Estimates, from a fitted model

For each compound: ML-estimated Debye temperature [K]; ML-estimated volume per atom [Å³]; ML-estimated heat of formation [eV/atom]; ML-estimated elastic modulus E [GPa]; ML-estimated melting point [kelvin]
Nb4Ca3LaO12 | 520 12.65 -3.16 200 2016
CuO6Sr2Te0.57W0.43 | 400 12.49 -2.31 150 1787
Rh2Ga6Hf3 | 280 16.36 -0.70 170 1567
BiCaSeO | 200 22.4 -1.72 59 1302
CoIrMn3 | 390 13.09 -0.21 230 1572
AlRhZr | 290 17.02 -0.89 120 1822
MnNi2Si | 350 11.65 -0.44 130 1470
SrGa0.9In0.1Ge | 260 25.0 -0.55 76 1208
Mg2MnSr2As2O2 | 300 18.33 -1.86 110 1658
Bi2RuCoNb2 | 250 19.30 -0.14 140 1407
SmRu4Bi12 | 170 26.0 -0.13 80 1035
CoOsS | 360 13.57 -0.26 240 1665
Mo3.48Re1.52Si3 (I4/mcm) | 400 14.07 -0.38 320 2201
NdCo1.209Y0.651As2 | 300 19.59 -1.10 130 1738
TeClO5 | 240 16.04 -0.50 36 516
V2.862Ga1.908Se4 | 270 19.32 -0.76 90 1414
Tm0.96Dy0.04Al2 (Fd-3m) | 390 19.88 -0.52 140 1752
W2TlLaO8 | 280 14.50 -2.48 90 1477
Zr0.95Nb0.05As1.4Se0.5 | 350 19.53 -1.09 160 1732
CeTe13 | 150 33.7 -0.25 40 812
Ni0.799Co0.051V2Se4 | 270 17.87 -0.76 100 1301
Zr3Cu7 (P63/mmc) | 310 14.91 -0.18 130 1248
Pt20La3As6 | 210 17.31 -0.61 140 1639
ScNiCd | 300 17.61 -0.39 120 1239